Approximate values from a learned model for materials that may not exist (not first-principles results)

R-3m KHoS2(0001) on R-3c Ga2O3(0001) was studied in ML-r2SCAN+rVV10 with HSE06 band edges (remark: 4f levels left out), where its valence offset (film less substrate) equals 2.39 eV.

LiGe9SbP2N12 (No. 143) was studied in ML-hybrid DFT (HSE06), where its predicted band gap equals 3.20 eV.